Estimated by a model fitted to DFT

Q: What does ML-estimated DFT-HSE06 give for a nearest-neighbor Sn_{Al}–As_{N} pair in 2H-AlN (remark: shallow levels aren't counted)?
A: The transition level above valence band (+2/+1) is 0.59 eV.

Task: estimate the surrogate DFT-HSE06 result for Ta on Hf's site next to W on Hf's site in HfO2 (Pca21).
Answer: binding energy (positive if they attract) (Ta_Hf(0) + W_Hf(-1) → Ta_Hf–W_Hf(-1)) 0.36 eV

Task: estimate the ML-predicted DFT-HSE06 result for a nearest-neighbor Ti_{O}–Ta_{Ti} pair in anatase (TiO2).
Answer: binding energy (positive if they attract) (Ta_Ti(+1) + Ti_O(+1) → Ta_Ti–Ti_O(+2)) 0.03 eV

Q: What does surrogate DFT-HSE06 give for a nearest-neighbor Sr_{Si}–Fe_{Zr} pair in ZrSiO4 (I4_1/amd)?
A: The binding energy (positive if they attract) (Fe_Zr(-1) + Sr_Si(-1) → Fe_Zr–Sr_Si(-2)) is 0.76 eV.

Task: estimate the estimated DFT-HSE06 result for Br on N's site next to I on N's site in h-BN (P63/mmc) (remark: shallow levels aren't counted).
Answer: transition level below conduction band (+4/+2) 3.44 eV

Q: What does ML-DFT-r2SCAN give for H_{i} diffusion in zinc blende ZnTe (singly negative)?
A: The migration barrier is 0.86 eV.

Q: What does ML-estimated DFT-r2SCAN give for Fe migration by the interstitial mechanism in SiC (P63mc) (4H, charge +1)?
A: The migration barrier is 2.27 eV.

Task: estimate the ML-estimated DFT-HSE06 result for a nearest-neighbor O_{i}–H_{i} pair in zinc blende ZnS (F-43m) (remark: shallow levels aren't counted).
Answer: transition level above valence band (+1/-1) 1.35 eV

Q: What does ML-estimated DFT-HSE06 give for a nearest-neighbor O_{S}–As_{S} pair in molybdenite (MoS2) (P6_3/mmc) (remark: shallow levels aren't counted)?
A: The transition level above valence band (0/-1) is 0.35 eV.

Task: estimate the ML-predicted DFT-HSE06 result for a nearest-neighbor Hf_{In}–Be_{In} pair in bixbyite In2O3 (remark: shallow levels aren't counted).
Answer: transition level above valence band (+1/0) 0.82 eV

Task: estimate the ML-estimated DFT-HSE06 result for a nearest-neighbor Se_{S}–Al_{W} pair in 2H-WS2 (remark: shallow levels aren't counted).
Answer: transition level above valence band (-2/-3) 1.02 eV

Q: What does ML-DFT-HSE06 give for a nearest-neighbor V_{O}–Re_{Mg} pair in rock salt MgO?
A: The binding energy (positive if they attract) (Re_Mg(+3) + v_O(+2) → Re_Mg–v_O(+5)) is -2.58 eV.

Task: estimate the ML-predicted DFT-HSE06 result for a nearest-neighbor In_{Al}–Ga_{Al} pair in α-Al2O3 (R-3c).
Answer: binding energy (positive if they attract) (Ga_Al(-2) + In_Al(0) → Ga_Al–In_Al(-2)) 0.28 eV

Q: What does ML-predicted DFT-r2SCAN give for Hf migration by the interstitial mechanism in SnO (P4/nmm) (tetragonal, charge +2)?
A: The migration barrier is 1.38 eV.

Q: What does ML-estimated DFT-r2SCAN give for Cl_{i} diffusion in tetragonal SrTiO3 (triply positive)?
A: The migration barrier is 1.79 eV.

Q: What does surrogate DFT-HSE06 give for C on Ca's site next to interstitial Cl in CaF2 (Fm-3m)?
A: The binding energy (positive if they attract) (C_Ca(-4) + Cl_i(-1) → C_Ca–Cl_i(-5)) is 0.11 eV.

Task: estimate the ML-estimated DFT-HSE06 result for a nearest-neighbor Co_{i}–P_{N} pair in wurtzite GaN (remark: shallow levels aren't counted).
Answer: transition level below conduction band (+3/+2) 2.87 eV

Q: What does estimated DFT-r2SCAN give for Cr_{i} diffusion in cuprite Cu2O (doubly positive)?
A: The migration barrier is 0.6 eV.

Q: What does surrogate DFT-HSE06 give for interstitial C next to interstitial Na in HfSiO4 (I41/amd)?
A: The binding energy (positive if they attract) (C_i(-2) + Na_i(0) → C_i–Na_i(-2)) is 2.09 eV.

Task: estimate the ML-estimated DFT-HSE06 result for a nearest-neighbor Be_{i}–B_{Si} pair in c-Si.
Answer: binding energy (positive if they attract) (between neutral defects) 1.18 eV

Task: estimate the ML-DFT-HSE06 result for Lu on Ge's site next to P on Ge's site in rutile GeO2 (P42/mnm) (remark: shallow levels aren't counted).
Answer: transition level above valence band (+1/0) 0.39 eV

Q: What does surrogate DFT-HSE06 give for a nearest-neighbor N_{O}–As_{Zr} pair in HfZrO4 (Pc) (an ordered alloy)?
A: The binding energy (positive if they attract) (As_Zr(+1) + N_O(+3) → As_Zr–N_O(+4)) is 1.03 eV.

Task: estimate the ML-predicted DFT-HSE06 result for a nearest-neighbor O_{i}–Mn_{i} pair in zinc blende ZnSe.
Answer: binding energy (positive if they attract) (Mn_i(0) + O_i(0) → Mn_i–O_i(0)) 0.37 eV

Task: estimate the surrogate DFT-HSE06 result for a nearest-neighbor C_{Te}–Al_{Cd} pair in zinc blende CdTe.
Answer: binding energy (positive if they attract) (between neutral defects) 1.4 eV